Learned estimates of DFT results for materials that may not exist

crystal & symmetry & method & valence-band hole effective mass [mₑ] \\
\hline
Ac6Mg3I4Br2N6 & I4/mmm & ML-r²SCAN+rVV10 & 1.37 \\
Mg4PuN5 & I4/m & ML-r2SCAN meta-GGA & 1.65 \\